However they are worded, all statements below give machine-learned estimates of the named method's results, not calculations or measurements. Some random noise has been added.

Surrogate HSE06 predicts the binding energy (separated minus paired, all defects neutral) for the first-neighbour pair formed by a single N interstitial and an interstitial F atom in InP (F-43m) to be 1.47 eV.
Note on the Ag interstitial attached to a dopant-vacancy complex of composition Mg2V in Ge (Fd-3m): incremental binding energy (separate cluster and interstitial minus the combined complex, all neutral) with surrogate HSE06 is 2.7 eV.
Our surrogate HSE06 estimate of the pair dissociation energy (energy needed to split the neutral pair into isolated neutral defects) for a complex of Cl at a site normally held by P and interstitial Pd at nearest-neighbour separation in GaP (F-43m) is about 1.29 eV.
Checked the surrogate r2SCAN interface segregation energy (lowest-energy interface site minus semiconductor bulk site) for interstitial Co at the boundary between Si(001) and a film of PdGe (remark: an idealized interface) and got -1.4 eV.
For reference, the surrogate r2SCAN work of separation (relaxed separated slabs minus the joined interface, per unit area, with the impurity on its preferred side) for Ag(001) on wurtzite-type ZnO(10-10) with Cr at a coverage of 0.42 ML trapped beneath the film (remark: not checked against measurements) is about 1.7 J/m².
Evaluating the defect binding energy (pair and separate parts all uncharged, positive means bound) for the Mo_Si substitutional defect next to Zr at an interstitial site in Si with surrogate HSE06 gives 2.28 eV.
Note on Al at an interstitial site at the interface that Si(110) forms with Be5Au (relaxed from COD 1510596) (remark: an idealized interface): dopant segregation energy with surrogate r2SCAN is -2.3 eV.
In the case of the Sn(100)-on-Ga-ended 211 MAX-type Ti2GaC(0001) interface carrying 4.1 atoms/nm² of Cl (remark: not checked against measurements), the work of separation (relaxed separated slabs minus the joined interface, per unit area, with the impurity on its preferred side) from surrogate r2SCAN is 0.4 J/m2.
At the surrogate HSE06 level, the binding energy for a pair of adjacent defects in InGaAs2 (P-4m2) comprising Au at a site normally held by Ga and Hf at an interstitial site (remark: all defects neutral) is 2.2 eV.
At the surrogate r2SCAN+rVV10 level, the impurity-modified work of separation for Ru(0001) on rock salt-type ZrC(110) with 4.8e14 atoms/cm² of H between them (remark: this method has passed no lab check, and failed one on pairs that react) is 3.8 J/m².
